Machine-learning estimates, not calculations

crystal, method, interface separation energy [J/m2]
monoclinic Ga2O3(100)/cubic UO3(100), estimated r²SCAN+rVV10, 0.48